Surrogate-model predictions for known or invented materials (not first-principles results):

[ML-HSE06 + SOC] AlGaN (Al content 12.5%)/InGaN (In content 31.25%) heterojunction grown on GaN(0001) (remark: this method failed a lab check): VBM of Al0.125Ga0.875N relative to In0.3125Ga0.6875N = -0.45 eV
[ML-HSE06 + SOC] Al0.8125Ga0.1875As0.875Sb0.125/InAlAs (In content 12.5%) heterojunction grown on GaAs(110) (remark: this method failed a lab check): VBM of Al0.8125Ga0.1875As0.875Sb0.125 relative to In0.125Al0.875As = 0.24 eV
[ML-HSE06 + SOC] In0.3125Ga0.6875As/InAs on GaAs(001) (remark: this method failed a lab check): VBM of In0.3125Ga0.6875As relative to InAs = -0.21 eV
[ML-HSE06 + SOC] GaAsSb (Sb content 81.25%)/Hg0.4375Cd0.4375Mg0.125S0.6875Se0.125Te0.1875 heterojunction grown on GaAs(001) (remark: this method failed a lab check): VBM of GaAs0.1875Sb0.8125 relative to Hg0.4375Cd0.4375Mg0.125S0.6875Se0.125Te0.1875 = 1.28 eV
[ML-HSE06 + SOC] ZnCdSe (Zn content 37.5%)/InAlP (In content 87.5%) heterojunction grown on In0.75Al0.25P(110) (remark: this method failed a lab check): VBM of Zn0.375Cd0.625Se relative to In0.875Al0.125P = -0.26 eV
[ML-HSE06 + SOC] In0.25Al0.5625Ga0.1875As/InAlP (In content 50%) heterojunction grown on GaAs(001) (remark: this method failed a lab check): VBM of In0.25Al0.5625Ga0.1875As relative to In0.5Al0.5P = 0.57 eV
[ML-HSE06 + SOC] Ge/InGaAs (In content 87.5%) heterojunction grown on GaAs(110) (remark: this method failed a lab check): VBM of Ge relative to In0.875Ga0.125As = 0.18 eV
[ML-HSE06 + SOC] In0.9375Ga0.0625P/InP on InAs(001) (remark: this method failed a lab check): VBM of In0.9375Ga0.0625P relative to InP = 0.03 eV